Values estimated by a neural network for real and hypothetical materials (not calculations):

* Er₅Ga₃/CdSe(0001̄) interface: ML-r²SCAN interface energy per unit area -2.04 J/m²